These calculated values have been blurred a little, so none is exact

A complex of the Ti_Hf substitutional defect and Si substituting for Hf at nearest-neighbour separation in monoclinic HfO2 was studied in approximate HSE06, where its energy of the +1/0 transition below the conduction band bottom equals 4.65 eV.